Surrogate-model predictions

ML-predicted r2SCAN+rVV10 predicts that hexagonal Mo$_2$GaC(0001) with a hexagonal Sc$_5$Si$_3$(0001) overlayer has a work of separation W$_{sep}$ of 4.27 J/m^2.
ML-predicted r2SCAN+rVV10 gives hexagonal Sc$_5$Ge$_3$(10$\bar{1}$0) with a cubic MgAu(110) overlayer a work of separation W$_{sep}$ of 2.46 J/m^2.
ML-predicted r2SCAN+rVV10 predicts that antiferroelectric PbZrO$_3$(100) with a body-centered cubic Na(110) overlayer (remark: this method failed a lab check: work of separation) has a work of separation W$_{sep}$ of 0.98 J/m^2.
ML-predicted r2SCAN+rVV10 predicts that cubic MgPd(111) with a cubic TmMg(100) overlayer has a work of separation W$_{sep}$ of 3.15 J/m^2.